Gd₄GaSnBi₁₀ in R3̄, #148
functional: ML-r²SCAN+rVV10
intensity reflection coefficient at 650 nm: 63.4 %

Cu₃VS₄ in P4̄3m, #215, interstitial lithium
functional: ML-DD-RSH-CAM
remark: further charges may be stable
donor ionization energy (0/+): 0.75 eV

Pa2W3O14 in P21/m
functional: ML-DD-r²SCANH with spin-orbit coupling
smallest vertical gap relative to the band gap E_g, both from DD-r2SCANH: 0.031 eV

La2In2Ge in Cmcm
functional: ML-DFT (r2SCAN)
ratio of bulk modulus to shear modulus: 1.70

LaMg₂In₂ in P6̄2c, #190
functional: ML-DFT (r2SCAN)
dip reflectivity R_dip: 53.0 %

Nb₃V₃Cu₃Ir₃W₈ in Cmmm, #65
functional: ML-DFT (r2SCAN)
interband ε_2 at 2 eV: 31.1

ordered Zr₀.₂₅Ti₀.₇₅B₂ in P6̄2m, #189
functional: ML-DFT (r2SCAN)
α_s (opaque sample): 43.8 %

TePoS in R3m, #160
functional: ML-r²SCAN+rVV10 and r²SCAN
α_h: 0.80

Ca₃Ni₄Al₂ in C2/m, #12
functional: ML-DFT (r2SCAN)
ρλ figure of merit along the worst transport axis: 33.5 ×10⁻¹⁶ Ω m²

SrMgTc in P6̄2m, #189
functional: ML-DFT (r2SCAN)
average interband dielectric loss factor ε″ over the 800–2500 nm band: 36.0

C4H2O3 in P212121
functional: ML-r²SCAN+rVV10
electron DOS effective mass: 9.7 m_0

Ag₂ZnSnSeS₃ in P1, #1, nickel replacing tin
functional: ML-hybrid DFT (HSE06)
remark: further charges may be stable
(-/0) charge transition level below the CBM: 1.08 eV

FeNi5 in Cmmm
functional: ML-DFT (r2SCAN)
F_vib including zero-point energy at 100 K: 38.2 meV/atom

CdAl2Se4 in I-4
functional: ML-r²SCAN+rVV10
ratio of bulk modulus to shear modulus: 1.94

NiIrF6 in R-3
functional: ML-DFT (r2SCAN)
electronic density of states at the Fermi level N(E_F): 0.255 per eV per atom

C12H14AgN7O3 in C2/c
functional: ML-r²SCAN + spin-orbit coupling
r2SCAN gap with SOC: 2.30 eV